Estimated by a model fitted to DFT

According to ML-r2SCAN+rVV10, Pd2Ge (11-21)/SnWO4 (010) (remark: this method failed a lab check: work of separation) has an ideal work of separation of 0.97 J/m^2.

At the ML-r2SCAN+rVV10 level, TlInTe2 (211)/PbSe (100) shows an ideal work of separation of 0.41 J/m^2.

According to ML-r2SCAN+rVV10, ScAl3 (110)/Pt2Si (112) has an ideal work of separation of 3.4 J/m^2.

According to ML-r2SCAN+rVV10, TaN (10-10) (P-62m)/Cs (110) has an ideal work of separation of 1.13 J/m^2.

At the ML-r2SCAN+rVV10 level, Ru5Si3 (100)/CuAu3 (100) shows an ideal work of separation of 3.46 J/m^2.

According to ML-r2SCAN+rVV10, Ag(001) on B-ended YB2(0001) (aluminium diboride structure) (remark: this method has passed no lab check, and failed one on pairs that react) has an ideal work of separation of 3.07 J/m^2.

At the ML-r2SCAN+rVV10 level, I4/mcm Hf2Ge(211) on R-3m CuAlO2(01-12) (remark: this method failed a lab check: work of separation) shows an ideal work of separation of 1.72 J/m^2.

According to ML-r2SCAN+rVV10, Pd3Te2 (010)/TaON (111) (remark: this method failed a lab check: work of separation) has an ideal work of separation of 1.07 J/m^2.

At the ML-r2SCAN+rVV10 level, CoSi2 (110)/Ti3O (10-10) shows an ideal work of separation of 3.59 J/m^2.

At the ML-r2SCAN+rVV10 level, BaSnO3 (110)/TeO3 (01-12) shows an ideal work of separation of 2.02 J/m^2.

At the ML-r2SCAN+rVV10 level, Pm-3m BaMoO3(100) on P63/mmc PtSb(10-11) shows an ideal work of separation of 1.49 J/m^2.

At the ML-r2SCAN+rVV10 level, TlInSe2 (110)/Na2O (110) shows an ideal work of separation of 1.13 J/m^2.

At the ML-r2SCAN+rVV10 level, In (101)/ScPtSb (110) (remark: this method failed a lab check: work of separation) shows an ideal work of separation of 1.42 J/m^2.

At the ML-r2SCAN+rVV10 level, Pt3Ge (112)/Nb4AlC3 (0001) shows an ideal work of separation of 4.77 J/m^2.

According to ML-r2SCAN+rVV10, P63/mcm Ti5Si3(0001) on Fm-3m Cs2SnCl6(111) (remark: this method failed a lab check: work of separation) has an ideal work of separation of 1.97 J/m^2.

According to ML-r2SCAN+rVV10, TaN (10-10) (P-6m2)/HgPo (100) has an ideal work of separation of 0.67 J/m^2.

According to ML-r2SCAN+rVV10, I4/mcm Pt3Ge(101) on Fd-3m LaMg2(111) has an ideal work of separation of 3.78 J/m^2.

According to ML-r2SCAN+rVV10, PbTe (110)/HfS2 (0001) has an ideal work of separation of 0.38 J/m^2.

At the ML-r2SCAN+rVV10 level, ZrB2 (10-11)/Ta5N6 (0001) shows an ideal work of separation of 3.14 J/m^2.

At the ML-r2SCAN+rVV10 level, a Zn (0001)/AlPO4 (10−12) stack (remark: this method failed a lab check: a work of adhesion's change between two substrates) shows an ideal work of separation of 0.28 J/m^2.

At the ML-r2SCAN+rVV10 level, ZnV2O6 (10-1)/NdPdBi (110) shows an ideal work of separation of 1.52 J/m^2.

At the ML-r2SCAN+rVV10 level, MgCN2 (01-12)/Sr3As4 (010) shows an ideal work of separation of 0.43 J/m^2.

According to ML-r2SCAN+rVV10, P4/mmm FePt(001) on I4/mmm NbGa3(001) has an ideal work of separation of 5.11 J/m^2.

At the ML-r2SCAN+rVV10 level, a CuAu (101)/YB-ended YB2 (11−21) stack (remark: this method has passed no lab check, and failed one on pairs that react) shows an ideal work of separation of 2.51 J/m^2.

At the ML-r2SCAN+rVV10 level, Sr (0001)/YbPd (111) shows an ideal work of separation of 2.01 J/m^2.

At the ML-r2SCAN+rVV10 level, CaWO4 (112)/CaZnF4 (112) shows an ideal work of separation of 1.27 J/m^2.

At the ML-r2SCAN+rVV10 level, C2/m TaAs2(20-1) on P4/nmm HfSiS(001) shows an ideal work of separation of 0.84 J/m^2.

According to ML-r2SCAN+rVV10, TiN(001) on CaO(110) (rock salt structure) (remark: this method failed a lab check: a work of adhesion's change between two substrates) has an ideal work of separation of 1.25 J/m^2.

At the ML-r2SCAN+rVV10 level, LaLuO3 (100)/polar orthorhombic ZrO2 (110) shows an ideal work of separation of 1.88 J/m^2.

At the ML-r2SCAN+rVV10 level, InTe (100)/NaTmS2 (10-14) (remark: this method failed a lab check: work of separation) shows an ideal work of separation of 0.5 J/m^2.

At the ML-r2SCAN+rVV10 level, Hf5Si3 (0001)/Cr2AlC (0001) shows an ideal work of separation of 4.92 J/m^2.

According to ML-r2SCAN+rVV10, Cu (110)/Ca3Ti2O7 (100) (remark: this method failed a lab check: work of separation) has an ideal work of separation of 1.11 J/m^2.